These calculated values have been blurred a little, so none is exact

Formula; Space group; Case; Method; Remark; Result
zinc-blende SiGe; -; Sb-on-Si substitution in the first coordination shell of Sb substituting for Si, an ordered alloy; approximate HSE06; -; complex binding energy with E_F at the valence band's top -0.24 eV
monoclinic HfO2; P21/c; Ca_Hf-Si_Hf pair; approximate HSE06; some electrons of Ca_Hf–Si_Hf(-3) may be the host's own; binding energy of the -3 complex 0.25 eV
rhombohedral perovskite LaAlO3; -; one N atom in place of a host O atom in the first coordination shell of a single O vacancy; approximate HSE06; -; pair binding energy (N_O(-1) + v_O(+1) → N_O–v_O(0)) -0.02 eV
wurtzite ZnO; P63mc; Li on Zn's site next to Li on Zn's site; approximate HSE06; "a level of Li_Zn(0) may be missing; Li_Zn probably holds its hole too weakly here"; binding energy for Li_Zn(0) + Li_Zn(0) → Li_Zn–Li_Zn(0) 0.14 eV
hexagonal La2O3; -; Si_La substitution paired with Si in place of one La atom; approximate HSE06; the host may rearrange around Si_La–Si_La(-2); binding energy (positive if they attract) (Si_La(-1) + Si_La(-1) → Si_La–Si_La(-2)) 0.7 eV
wurtzite BeO; -; V_O defect and an extra H atom between lattice sites side by side; approximate HSE06; -; binding energy of the -3 complex 0.56 eV
rock-salt MgO; -; Na-on-Mg substitution immediately neighbouring Ga at a site normally held by Mg; approximate HSE06; -; binding energy when E_F lies at the valence band's top 0.33 eV
low quartz (SiO2); -; nearest-neighbor pair of a K_i interstitial and B in place of one Si atom; approximate HSE06; -; pair binding energy at total charge 0 1.16 eV